Surrogate-model predictions

Formula	Space group	System	Theory	Result
3C-SiC	-	P$_\text{i}$ migration, singly negative	ML-r²SCAN	migration barrier 1.61 eV
monoclinic HfO$_2$	P2$_1$/c	Ag$_\text{Hf}$–V$_\text{O}$ center	ML-HSE06	E$_{bind}$ for Fermi level at the host's own trapped hole's level (> 0 is attractive) 0.69 eV